Approximate values from a learned model for known or invented materials.

ML-r2SCAN run on Ra3Er4O9 in R32 finished: largest longitudinal e = 0.1 C/m²
ML-r2SCAN run on AlLiAs2O7 in C2, monoclinic finished: largest longitudinal e = 0.8 C/m²
ML-r2SCAN run on LiPS2 in Cc finished: largest longitudinal e = 0.4 C/m²
ML-r²SCAN+rVV10 and r²SCAN run on ordered Na2Mg0.6Zn0.4GeTe4 in Cc, monoclinic finished: largest longitudinal e = 0.2 C/m²
ML-r2SCAN run on Cd2TiO9P2 in Cc, monoclinic finished: largest longitudinal e = 2.5 C/m²
ML-r²SCAN+rVV10 and r²SCAN run on K2S3 (dipotassium trisulfide) in Cmc2_1, orthorhombic finished: largest longitudinal e = 0.2 C/m²
ML-r²SCAN+rVV10 and r²SCAN run on In7Te10 in R32, rhombohedral finished: largest longitudinal e = 0.1 C/m²
ML-r2SCAN run on Ag2GeHfS4 in Pmn21 finished: largest longitudinal e = 0.6 C/m²
ML-r2SCAN run on RbBPO4F in Cc, monoclinic finished: largest longitudinal e = 0.2 C/m²
ML-r2SCAN run on WZrCu6Se8 in F-43m, cubic finished: largest longitudinal e = 0.1 C/m²
ML-r²SCAN+U and HSE06 run on U3PoO8 in P1, triclinic finished: largest longitudinal e = 1.4 C/m²
ML-r2SCAN run on ScSiTaO6 in P4_2nm, tetragonal finished: largest longitudinal e = 0.9 C/m²
ML-r²SCAN+rVV10 and r²SCAN run on CuCd2BSe4 in I-42m finished: largest longitudinal e = 0.2 C/m²
ML-r²SCAN+rVV10 and r²SCAN run on CaAgAuGeS4 in C2 finished: largest longitudinal e = 0.7 C/m²
ML-r2SCAN run on BiGaPt2Ti2 in I-42d, tetragonal finished: largest longitudinal e = 0.3 C/m²
ML-r²SCAN+U and HSE06 run on MnV2O6 (manganese(II) metavanadate) in Cm, monoclinic finished: largest longitudinal e = 1.4 C/m²
ML-r²SCAN+rVV10 and r²SCAN run on Ca2Ba2SbPO in I4mm, tetragonal finished: largest longitudinal e = 0.4 C/m²
ML-r2SCAN run on GaLaN2 in Pmc2_1, orthorhombic finished: largest longitudinal e = 1.6 C/m²
ML-r²SCAN+rVV10 and r²SCAN run on ordered Mg0.5Cd0.5Te0.25S0.75 in C2, monoclinic finished: largest longitudinal e = 0.3 C/m²
ML-r²SCAN+U and HSE06 run on ordered ScAl0.5Ga0.5Co2O6 in P2_12_12_1, orthorhombic finished: largest longitudinal e = 0.2 C/m²
ML-r2SCAN run on Cu6GeMoS8 in F-43m finished: largest longitudinal e = 0.0 C/m²
ML-r2SCAN run on RbZn(CO3)F in P-6c2 finished: largest longitudinal e = 0.0 C/m²
ML-r2SCAN run on Sb2O9S2 in P4_12_12, tetragonal finished: largest longitudinal e = 0.0 C/m²
ML-r2SCAN run on VAg5O4F2 in Amm2, orthorhombic finished: largest longitudinal e = 0.4 C/m²